Estimated by a model fitted to DFT

compound & method & remark & work of separation [J/m²] \\
\hline
Cu2S(100)/BaB2Se6(001) interface & ML-predicted r²SCAN+rVV10 & - & 0.28 \\
Ni3N(10-11)/SnSe(100) (Pnma) interface & ML-predicted r²SCAN+rVV10 & this method failed a lab check: work of separation & 2.25 \\
Pb(001) on BeAl2O4(101) (olivine structure) & ML-predicted r²SCAN+rVV10 & this method failed a lab check: a work of adhesion's change between two substrates & 0.53 \\
NiFe2O4(100) [spinel (110)]/Ba3As14(010) interface & ML-predicted r²SCAN+rVV10 & - & 1.03 \\